| crystal | method | remark | effective workfunction Φ_eff [eV] |
|---|---|---|---|
| Al2O3/largely disordered Cu3Mo interface | ML-r2SCAN meta-GGA | a learned potential made the glass; this method failed a lab check | 4.17 |